Surrogate-model predictions

crystal  system  theory  remark  result
4H-SiC  nearest-neighbor Hf(Si)–C(i) pair  estimated HSE06 hybrid DFT  shallow levels aren't counted  transition level above valence band (-1/-2) 2.7 eV
m-HfO2  nearest-neighbor La(Hf)–F(i) pair  ML-estimated HSE06 hybrid DFT  -  binding energy (positive if they attract) (La_Hf(-1) + F_i(-1) → La_Hf–F_i(-2)) 0.43 eV